These calculated values have been blurred a little, so none is exact.

We report the approximate hybrid DFT (HSE06) metastable transition level ε(−3/−4) measured from the VBM for a phosphorus-for-silicon substitution next to an yttrium-for-hafnium substitution (P_Si–Y_Hf) in hafnium silicate (HfSiO4) (I41/amd, tetragonal) (remark: some electrons of P_Si–Y_Hf(-4) may be the host's own; P_Si–Y_Hf(-4) may not be converged) as 5.8 eV.
Applied to sulfur interstitial migration in zinc-blende gallium arsenide (neutral), approximate hybrid DFT (HSE06) gives the 3D migration barrier as 0.9 eV.
If you need the 3D migration barrier for Zr migration by the interstitial mechanism in Sc2O3 (Ia-3, bixbyite, charge +2), approximate hybrid DFT (HSE06) gives about 1.9 eV.
Approximate HSE06 with spin–orbit coupling | the junction between ZnS1−xTex (x = 0.1875) and ZnxMg1−xS (x = 0.6875), (001) orientation, at the in-plane lattice constant of Hg0.25Zn0.75S | conduction band offset of Zn0.6875Mg0.3125S with respect to ZnS0.8125Te0.1875 | 0.18 eV
Approximate hybrid DFT (HSE06) | a cadmium-for-indium substitution next to a cadmium-for-indium substitution (Cd_In–Cd_In) in zinc-blende indium phosphide (remark: the host may rearrange around Cd_In–Cd_In(+1); the host may rearrange around Cd_In–Cd_In(0)) | metastable transition level ε(+1/0) measured from the VBM | -0.1 eV
The transition level ε(0/−1) measured down from the CBM for a fluorine-for-oxygen substitution next to a missing oxygen atom (F_O–V_O) in baddeleyite (zirconium dioxide), according to approximate hybrid DFT (HSE06), is about 0.34 eV.
Evaluating the electron injection barrier for CuSe2(010) (Pnnm) on a CaF2(111) (Fm-3m) substrate (remark: this method failed a lab check: a barrier's change between two metals on one substrate) with approximate r2SCAN+rVV10 with HSE06 band edges gives about 5.17 eV.
What does approximate r2SCAN+rVV10 with HSE06 band edges give for the conduction band offset of RbDyO2 with respect to AgCoO2 of RbDyO2(0001) (R-3m)/AgCoO2(0001) (P63/mmc) (remark: 4f levels left out)? 0.21 eV.
This section concerns an arsenic-for-germanium substitution next to an arsenic-for-germanium substitution (As_Ge–As_Ge) in rutile germania (P42/mnm, tetragonal), whose complex binding energy for neutral pair from neutral constituents (energy cost of separating the pair) in approximate hybrid DFT (HSE06) is about 1.0 eV.
Checked the approximate hybrid DFT (HSE06) complex binding energy for Fermi energy at the conduction band edge (energy cost of separating the pair) for an yttrium-for-zirconium substitution next to a hydrogen interstitial defect (Y_Zr–H_i) in HZO (HfZrO4) (Pc, monoclinic, ordered alloy) and got about 0.3 eV.
Approximate hybrid DFT (HSE06) | In in place of Al or Ga at the interface of Al0.25Ga0.75As on GaAs(001) (1.56×10¹⁴ per cm²) | segregation energy E_seg from the Al0.25Ga0.75As interior | about 0.04 eV
The short answer is that the approximate PBE0 complex binding energy for (C_O–K_i)′ from C_O′′ + K_i^• (energy cost of separating the pair) for C on O's site next to interstitial K in alpha-quartz SiO2 (P3221) is about 3.18 eV.
The approximate r2SCAN+rVV10 with HSE06 band edges value of the hole injection barrier for P63/mmc Ti2GaN(0001) on R-3m Bi2Te3(0001) (remark: this method failed a lab check: a barrier's change between two metals on one substrate) is 1.12 eV.
For N migration by the interstitial mechanism in Cu (Fm-3m, fcc), the 3D migration barrier expected from approximate DFT (r2SCAN) is about 0.67 eV.
The entry for Pt(111)/CaF2(111) (fluorite structure) (remark: this method failed a lab check: a work of adhesion's change between two substrates) records the approximate r2SCAN+rVV10 ideal work of separation as about 0.12 J/m².
Entry for a hafnium-for-silicon substitution next to a copper interstitial defect (Hf_Si–Cu_i) in α-quartz silica: approximate PBE0 complex binding energy for (Hf_Si–Cu_i)^• from Hf_Si^× + Cu_i^• (energy cost of separating the pair) = about 0.2 eV.
The electron barrier height shift obtained with approximate HSE06 (Ansatz, unrelaxed, spin orbit: False) for the B-for-Si substitution in layer 1 of a-Hf0.50Si0.50/Si interface sample 3 (site 2, NN: 3 Hf + 3 Si) is about 0.2 eV.
